Estimates only: a machine-learned model predicted what each named method would give, and no value below is a calculation or measurement. Some random noise has been added.

The ML-predicted r²SCAN functional places the best-site segregation energy for substitutional magnesium on the Si site at the interface of Ta2Co on Si(100) (remark: an idealized interface) at -2.5 eV.
For TaN-terminated TaN(10-11) (tungsten carbide type) covered first with 11.9 nitrogen atoms per square nanometre and then with Bi(0001) (remark: this method has passed no lab check, and failed one on pairs that react), the relaxed work of separation (impurity left on the energetically preferred surface) expected from ML-predicted r2SCAN+rVV10 is about 0.58 J/m².
For the Ti3Pt5/Si(110) heterointerface hosting one hafnium atom in an interstitial position (remark: an idealized interface), we find the ML-predicted r²SCAN bulk-to-interface transfer energy (dopant energy at the best interface site minus that in the semiconductor) to be -3.44 eV.
In the case of one molybdenum atom in an interstitial position at an interface site in the Os (hcp)/Si(111) stack (remark: an idealized interface), the segregation energy per atom (most stable interface position minus a position inside the semiconductor) from ML-predicted r²SCAN is -1.7 eV.
For a single NBiV defect in elemental silicon (Si), the full dissociation energy (cost of separating the cluster into a vacancy and individual dopants, all neutral) expected from ML-predicted HSE06 is 4.4 eV.
Property: relaxed adhesion energy (work per area to split the interface, minimized over which surface keeps the impurity); system: Ba(110) on Y-terminated aluminium diboride-type YB2(11-21) with silicon at a dose of 6.7e14 cm^-2 between them (remark: this method has passed no lab check, and failed one on pairs that react); ML-predicted r2SCAN+rVV10 value: 1.6 J/m².
Q: What is the ML-predicted HSE06 binding energy of the complex for neutral defects (energy released on pairing) for an Al–Pd defect pair (Al_Ge–Pd_i) in zinc-blende Si0.5Ge0.5 (F-43m, #216, modeled as an ordered alloy)? A: 1.5 eV.
The binding energy of the added interstitial that ML-predicted HSE06 assigns to a single tungsten interstitial held at a vacancy whose nearest neighbours include two Ga in diamond cubic Si (Fd-3m) (remark: all defects neutral) is 2.6 eV.
For As at a substitutional site complexed with an interstitial H atom ($\mathrm{As_{Ge}}$–$\mathrm{H_{i}}$) in α-germanium, the association energy (isolated defects minus complex) for neutral defects expected from ML-predicted HSE06 is about 0.6 eV.
Our ML-predicted HSE06 estimate of the pairing energy (neutral defects, isolated defects minus complex) for the antimony-vacancy pair (Sb_S–v_S) in zinc-blende ZnS is 2.5 eV.
The predicted binding energy (positive if they attract) (between neutral defects) for a pair made of a tin substitutional on zinc and the hafnium interstitial in ZnTe, using ML-predicted HSE06, is 0.6 eV.
For Bi(0001) on MnP-type PtSi(111) with 10.5 aluminum atoms per square nanometre between them (remark: this method has passed no lab check, and failed one on pairs that react), the relaxed film-substrate work of separation expected from ML-predicted r2SCAN+rVV10 is 0.95 J/m².
The table lists the ML-predicted HSE06 complex binding energy (neutral pair from neutral constituents, isolated defects minus complex) for a Sc–Na defect pair (Sc_i–Na_Si) in zinc-blende SiGe (ordered alloy) as about 3.0 eV.
